Machine-learning estimates, not calculations

Within estimated r2SCAN+rVV10, ThIr5 (11-21)/YRh2 (111) is found to have an ideal work of separation of 4.38 J/m2.
Fm-3m Co2MnSi(111) on Fm-3m Mg2Ge(111) was studied in estimated r2SCAN+rVV10 (remark: this method failed a lab check: work of separation), where its ideal work of separation equals 2.38 J/m2.
NbIr3 (100)/Ti8C5 (01-12) was studied in estimated r2SCAN+rVV10, where its ideal work of separation equals 4.73 J/m2.
Pnma LaAsTe(101) on Pmn21 AgCd2GaS4(010) was studied in estimated r2SCAN+rVV10, where its ideal work of separation equals 0.87 J/m2.